ML-r2SCAN predicts that TaZr4V in P-3m1 has a minimum principal-axis bare plasma energy ħω_p,min of 2.56 eV. ML-r2SCAN predicts that La17Mg6IrRu3Pt2 in P4/mmm has a minimum principal-axis bare plasma energy ħω_p,min of 1.95 eV. ML-r2SCAN gives MgPd5Al4 in P4/mmm a minimum principal-axis bare plasma energy ħω_p,min of 6.80 eV. ML-r2SCAN predicts that Au7CuP2 in I4/mmm has a minimum principal-axis bare plasma energy ħω_p,min of 5.36 eV. ML-r2SCAN predicts that SrMgPd2Sn4 in Amm2 has a minimum principal-axis bare plasma energy ħω_p,min of 4.12 eV. ML-r2SCAN+rVV10 gives Y5Te4PdPt7Au in P1 a minimum principal-axis bare plasma energy ħω_p,min of 1.29 eV. ML-r2SCAN predicts that La2Al13Si3Pd10Pt6 in P-3m1 has a minimum principal-axis bare plasma energy ħω_p,min of 2.56 eV. ML-r2SCAN predicts that TiNiPtAl in F-43m has a minimum principal-axis bare plasma energy ħω_p,min of 3.68 eV. ML-r2SCAN gives La2PtNi3Ga4 in P-4m2 a minimum principal-axis bare plasma energy ħω_p,min of 2.76 eV. ML-r2SCAN gives La7Nb3N2 in Cmmm a minimum principal-axis bare plasma energy ħω_p,min of 2.32 eV. ML-r2SCAN predicts that Sc3NiPd2Zn3 in P-62m has a minimum principal-axis bare plasma energy ħω_p,min of 3.43 eV. ML-r2SCAN predicts that BaRh4As2 in R-3m has a minimum principal-axis bare plasma energy ħω_p,min of 1.97 eV.